Estimated by a model fitted to DFT

Bi(0001) (R-3m) on top of Co2MnSi(110) (Fm-3m); estimated r²SCAN+rVV10; work of separation per unit area: 1.31 J/m2